Estimates, from a fitted model

For each compound: ML-estimated lattice thermal conductivity [W/(m K)]; ML-estimated volume modulus [gigapascals]; ML-estimated energy of formation [eV per atom]; ML-estimated Debye temperature Θ_D [K]
ZnZrSb2 = 3.4 74 -0.53 266
Li0.02Cu0.98CdInSe3 = 2.3 54 -0.58 197
Sn0.83Ge0.17Sb2Te4 = 0.48 32 -0.21 169
Im-3 RuNiSi6 = 9 150 -0.26 538
SnGeTe3 = 0.8 28 -0.19 151
EuNiP = 6.0 80 -1.13 292
Zr2Mn2SbGa = 6.1 110 -0.55 351
Eu0.96Fe4Sb9.0744P2.8656 = 2.1 100 -0.29 317
NbAl0.46Cu1.54 = 6.4 170 -0.21 385
Zn2P3I = 4.0 53 -0.40 281
K3Mg20Al14 = 2.1 45 -0.06 392
TeGe0.9797Si0.0303 = 1.8 36 -0.21 212
Ce0.8554W0.0546Fe4Sb11.97 = 1.5 90 -0.21 300
SnP7S3 = 3.4 28 -0.22 291
SiIn2Sb = 3.8 51 -0.04 206
Sr0.94Fe4Sb11.4665As0.6035 = 1.6 90 -0.20 293
Sr2GaAg2As2P = 1.4 58 -0.75 252
Sn0.97Eu0.03PSe3 = 0.64 27 -0.31 163
BaTl2Te2 = 0.77 25 -0.93 125
ErSn2As2 = 2.9 63 -0.62 235
CuSbSeO = 1.3 79 -0.71 267
GaAgSeS = 0.72 58 -0.57 221
tetragonal HfRu4Pb2 (P4_2/mnm) = 2.6 170 -0.13 238
Pnma TiGaAl = 12 110 -0.45 520
NbInRu2 = 5.7 240 -0.38 392
EuCd2Bi2 = 1.3 37 -0.45 142
cubic RuVSi6 (Im-3) = 8 160 -0.34 611
RbFeAs = 3.2 28 -0.38 202
tetragonal Ga0.99Sb0.01 (I4/mmm) = 2.4 60 -0.04 284
Ag3Sn0.97Zn0.03 = 0.8 90 -0.04 203
ZnAg2GeTe4 = 0.8 42 -0.21 177
cubic IrSO (F-43m) = 41 190 -0.66 350